Approximate values from a learned model for real and hypothetical materials.

When MoAg on amorphous SiO2 is calculated with ML-r²SCAN (remark: a learned potential made the glass; this method failed a lab check), the effective work function is 3.89 eV.
We ran ML-r2SCAN+U on Li₂CoGeO₄ (space group Pc, #7) and found that its hole mass is 16.3 m_e.
When Ba₂MgS₂F₂ (space group P-4m2, #115) is calculated with ML-r²SCAN, the static dielectric constant is 10.1.
We ran ML-r2SCAN+rVV10 with HSE06 band edges on barium zirconate (100)/CZTS (100) and found that its valence offset (film less substrate) is -0.44 eV.
We ran ML-r²SCAN on the sodium calcium cadmium arsenide Na₂CaCdAs₂ (space group P3₁12, #151) and found that its estimated band gap is 0.79 eV.
When Mg on Ir's site in FrIrTeO6 (space group Imma) is calculated with ML-r2SCAN with HSE06 band edges (remark: further charges may be stable), the transition level above valence band (0/-1) is 0.65 eV.
When CaCo₇Ni₃As₃OsO₂₄ (space group R3, #146) is calculated with ML-r2SCAN+U and HSE06, the static dielectric constant is 13.1.
We ran ML-r2SCAN+rVV10 on K₂Al₂Te₃S (space group C2, #5) and found that its shear modulus is 9.5 GPa.
When the lanthanum indium selenide LaInSe₃ (space group Pnma, #62) is calculated with ML-r²SCAN, the static dielectric constant is 24.7.
We ran ML-r²SCAN on K2NbSbO6 (space group Immm) and found that its electronic permittivity by r2SCAN is 4.27.
We ran ML-r2SCAN and HSE06 on KAgNdTaO₅ (space group P4/nmm, #129) and found that its electronic permittivity is 3.66.
We ran ML-r²SCAN on the ErGa₃/Ga₂AsSb (001) metal-semiconductor junction and found that its interface energy is 0.31 J/m².
We ran ML-r²SCAN on the lanthanum bismuth oxide La₃BiO₂ (space group I4/mmm, #139) and found that its formation energy is -2.46 eV per atom.
When the (100) facet of Ta₆AlBi intermetallic (space group F4₁32, #210) is calculated with an ML model of the study of adsorption in HSE06 (starting from r2SCAN+rVV10's structures), the adsorption energy of CO by HSE06 is -2.91 eV.
When the (201) facet of NiPd intermetallic (space group P4/mmm, #123) is calculated with ML-r²SCAN, the work function is 4.62 eV.
When C₁₆H₈Co₂F₆Rh₂O₄ (space group C2/c, #15) is calculated with ML-r2SCAN+rVV10, the mean electron effective mass is 8.7 electron masses.